# Machine-learning estimates for real and hypothetical materials

Compound, Space group, Case, Method, Result
NaBaNb2O5N, Cm, (131) surface, ML-DFT (r2SCAN), adsorption energy of F by r2SCAN -0.63 eV
AlCuNi2 (111) surface, Fm-3m, -, ML-DFT (r2SCAN), adsorption energy of H by r2SCAN -0.70 eV
Sn, R-3m, (0001) surface, ML-DFT (r2SCAN), adsorption energy of H by r2SCAN 0.36 eV
Sn4Sc15Ti (001) surface, P4/mmm, -, an ML model of the study of adsorption in HSE06+D4 (starting from r2SCAN's structures), adsorption energy of HCOO by HSE06+D4 -3.88 eV
Cu9Pd2La3 (010) surface, Immm, -, an ML model of the study of adsorption in HSE06 (starting from r2SCAN's structures), adsorption energy of H by HSE06 -0.64 eV
TeZn, P2/c, (010) surface, ML-RPBE, adsorption energy of H by RPBE 1.60 eV
As2TiO5 (011) surface, Cmcm, -, an ML model of the study of adsorption in HSE06 (starting from r2SCAN's structures), adsorption energy of CO by HSE06 -0.12 eV
Nb5S4 (110) surface, I4/m, -, ML-DFT (r2SCAN), adsorption energy of F by r2SCAN -1.56 eV
Ti2Mn3Fe, P63/mmc, (0001) surface, ML-RPBE, adsorption energy of O by RPBE -2.16 eV
Cr33Co12Si2PdRh (10-12) surface, P-3m1, -, ML-DFT (r2SCAN), adsorption energy of CH3 by r2SCAN -0.16 eV
TiNi14Si, C2/m, (001) surface, ML-DFT (r2SCAN), adsorption energy of NH2 by r2SCAN -0.77 eV
WLi4O5 (120) surface, I4, -, an ML model of the study of adsorption in HSE06 (starting from r2SCAN's structures), adsorption energy of NH3 by HSE06 -0.82 eV
Cu2SbTe2 (0001) surface, P63/mmc, -, ML-RPBE, adsorption energy of O by RPBE 2.02 eV
PtS, P42/m, (121) surface, an ML model of the study of adsorption in HSE06 (starting from r2SCAN+rVV10's structures), adsorption energy of O by HSE06 1.72 eV
BiZn5In2 (201) surface, Pbam, -, an ML model of the study of adsorption in HSE06+D4 (starting from r2SCAN's structures), adsorption energy of CO by HSE06+D4 -0.28 eV
PrNiRhSb2, P4/nmm, (103) surface, ML-DFT (r2SCAN), adsorption energy of F by r2SCAN -1.57 eV